Estimates for ideal, clean interfaces

## I41/amd Sn(110)/Amm2 BaTiO3(010)
estimated r2SCAN+rVV10 results
remark: this method failed a lab check: work of separation
work of interfacial separation: 0.7 J/m^2

## P-4m2 InGaAs2(112) [zincblende (110)] on Cmcm TlI(010)
estimated r2SCAN+rVV10 results
work of interfacial separation: 0.3 J/m^2